monoclinic LuSn6Pt6Cl9 (Pm) by ML-r²SCAN -> elastic constant (C66) 23.2 GPa
Mg8Sn (I4/mmm) by ML-r²SCAN -> elastic constant (C66) 17.7 GPa
Zr3Ti2V4Rh3 (P4/mmm) by ML-r²SCAN -> elastic constant (C66) 65.1 GPa
tetragonal Mn2Nb9Ge (P4/mmm) by ML-r²SCAN -> elastic constant (C66) 60.4 GPa
monoclinic Y6PtN3S2 (C2/m) by ML-r2SCAN+rVV10 -> elastic constant (C66) 66.5 GPa
orthorhombic SrAg2SiS4 (I222) by ML-r2SCAN+rVV10 and r2SCAN -> elastic constant (C66) 25.8 GPa
monoclinic Zr2Pd3Ga2 (C2/m) by ML-r²SCAN -> elastic constant (C66) 65.0 GPa
SrZnSi2 (Cmcm) by ML-r²SCAN -> elastic constant (C66) 39.3 GPa
tetragonal LaSr2Ag (P4/mmm) by ML-r²SCAN -> elastic constant (C66) 13.8 GPa
monoclinic Y4Ge2TeSe (P2/m) by ML-r2SCAN+rVV10 -> elastic constant (C66) 44.1 GPa
triclinic Bi4P2O11 (P-1) by ML-r²SCAN -> elastic constant (C66) 33.9 GPa
monoclinic YMg5Mo3Ir2Ru9 (P2/c) by ML-r²SCAN -> elastic constant (C66) 84.6 GPa
CaRu2Zn2C (P4/mmm) by ML-r²SCAN -> elastic constant (C66) 84.7 GPa
orthorhombic Ca2ThGa2Ni7Sn2 (Pmmn) by ML-r²SCAN -> elastic constant (C66) 45.8 GPa
orthorhombic Au4Al3 (Immm) by ML-r²SCAN -> elastic constant (C66) 44.0 GPa
monoclinic Mn2CoIO6 (P21/c) by ML-r2SCAN+U -> elastic constant (C66) 55.6 GPa
orthorhombic TiAuZnGa (Pmmm) by ML-r²SCAN -> elastic constant (C66) 77.2 GPa
triclinic Ba2YScSe5 (P1) by ML-r2SCAN+rVV10 -> elastic constant (C66) 29.3 GPa
tetragonal LuTa4Al6Cr6CoSi (P4/mmm) by ML-r²SCAN -> elastic constant (C66) 106.7 GPa
triclinic Ca16ZnCd7Bi16 (P-1) by ML-r2SCAN+rVV10 and r2SCAN -> elastic constant (C66) 22.9 GPa
tetragonal AlPd9In2 (P4/mmm) by ML-r²SCAN -> elastic constant (C66) 73.5 GPa
triclinic Cs4Te3Mo3O20 (P1) by ML-r²SCAN -> elastic constant (C66) 23.2 GPa
tetragonal NaAu4In2 (I4/mcm) by ML-r²SCAN -> elastic constant (C66) 18.8 GPa
YPSe (Pnma) by ML-r²SCAN -> elastic constant (C66) 44.7 GPa